Estimates, from a fitted model

For each compound: ML-estimated Debye temperature [kelvin]; ML-estimated formation enthalpy [eV/atom]; ML-estimated highest phonon frequency [meV]; ML-estimated average volume per atom [Å³]
Mg1 Ru1 Y4, 243, -0.26, 29, 27.0
Hf1 O1 Pd2, 235, -1.52, 49, 13.74
Ba1 Mg2 Rh2, 224, -0.35, 35, 22.0
LiVTeO5, 356, -1.96, 120, 12.95
Ca2Cr3(AsO)2, 343, -1.53, 63, 15.31
Ga1 Hf1 Ni1, 342, -0.67, 32, 15.41
P1 Ru5 Si2, 376, -0.49, 62, 13.01
K1 S4 Ti1 Yb1, 232, -1.77, 52, 23.8